* Cd₂HgSe₂S (space group #36), In atom occupying a Cd lattice site (In_Cd), in the growth that favours it most: ML-r²SCAN+rVV10 with HSE06 band edges (remark: further charges may be stable) formation energy for E_F in the middle of the band gap -0.35 eV